Surrogate-model predictions

The (Sr<sub>B</sub> + Sr<sub>B</sub>) complex in h-boron nitride was studied in surrogate HSE06 (remark: shallow levels aren't counted), where its (2-/-) level's depth below the conduction band minimum equals 1.93 eV.

The (Ag<sub>Si</sub> + C<sub>i</sub>) complex in diamond cubic elemental silicon was studied in surrogate HSE06 (remark: shallow levels aren't counted), where its (2-/-) level's depth below the conduction band minimum equals 0 eV.

Within surrogate HSE06, the (Ge<sub>O</sub> + Li<sub>i</sub>) complex in argutite (germanium oxide) (remark: shallow levels aren't counted) is found to have a (5+/7+) level's depth below the conduction band minimum of 3.18 eV.

Within ML-estimated HSE06, the (Sn<sub>Hf</sub> + Fe<sub>i</sub>) complex in monoclinic hafnium dioxide in P2<sub>1</sub>/c, monoclinic (remark: shallow levels aren't counted) is found to have a (3-/2-) level's depth below the conduction band minimum of 0.04 eV.

The (Br<sub>Si</sub> + V<sub>C</sub>) complex in 3C-carborundum in F-43m, cubic was studied in ML-HSE06 (remark: shallow levels aren't counted), where its (-/0) level's depth below the conduction band minimum equals 0.05 eV.

Within ML-HSE06, the (Sc<sub>Al</sub> + Si<sub>N</sub>) complex in wurtzite aluminium nitride in P6<sub>3</sub>mc, hexagonal (remark: shallow levels aren't counted) is found to have a (3+/4+) level's depth below the conduction band minimum of 5.26 eV.

Within ML-predicted HSE06, the (Hf<sub>Si</sub> + O<sub>Si</sub>) complex in alpha-quartz silicon dioxide (remark: shallow levels aren't counted) is found to have a (0/+) level's depth below the conduction band minimum of 5.86 eV.

Within ML-HSE06, the (S<sub>O</sub> + H<sub>i</sub>) complex in cubic yttrium(III) oxide in Ia-3, cubic (remark: shallow levels aren't counted) is found to have a (-/+) level's depth below the conduction band minimum of 2.08 eV.

Within ML-HSE06, the (Sn<sub>Al</sub> + Cl<sub>i</sub>) complex in sapphire (aluminium oxide) (remark: shallow levels aren't counted) is found to have a (0/+) level's depth below the conduction band minimum of 4.29 eV.

N on F's site next to Si on Ca's site in CaF2 in Fm-3m was studied in ML-predicted HSE06 (remark: shallow levels aren't counted), where its (3+/4+) level's depth below the conduction band minimum equals 7.52 eV.

F on O's site next to S on O's site in hexagonal La2O3 in P-3m1 was studied in surrogate HSE06 (remark: shallow levels aren't counted), where its (-/+) level's depth below the conduction band minimum equals 0.41 eV.

Within ML-HSE06, the (Se<sub>O</sub> + Li<sub>i</sub>) complex in ceria (cerium(IV) oxide) (remark: shallow levels aren't counted) is found to have a (3+/5+) level's depth below the conduction band minimum of 2.69 eV.

Within ML-HSE06, Al on Ge's site next to Cd on Ge's site in diamond-cubic Ge in Fd-3m (remark: shallow levels aren't counted) is found to have a (3-/2-) level's depth below the conduction band minimum of 0.18 eV.

Within estimated HSE06, the (Re<sub>Zn</sub> + V<sub>S</sub>) complex in sphalerite (zinc(II) sulfide) (remark: shallow levels aren't counted) is found to have a (2-/-) level's depth below the conduction band minimum of 0.14 eV.

Within ML-estimated HSE06, the (P<sub>O</sub> + Sn<sub>Zn</sub>) complex in InGaZnO<sub>4</sub> (indium gallium zinc oxide) in P2/m, monoclinic (alloy in an ordered configuration) (remark: shallow levels aren't counted) is found to have a (+/3+) level's depth below the conduction band minimum of 1.86 eV.

The (Mo<sub>Ga</sub> + Y<sub>Ga</sub>) complex in β-gallia in C2/m, monoclinic was studied in estimated HSE06 (remark: shallow levels aren't counted), where its (0/+) level's depth below the conduction band minimum equals 1.04 eV.

Within ML-HSE06, interstitial Mn next to interstitial Na in zinc-blende SiGe in F-43m (an ordered alloy) (remark: shallow levels aren't counted) is found to have a (0/+) level's depth below the conduction band minimum of 0.07 eV.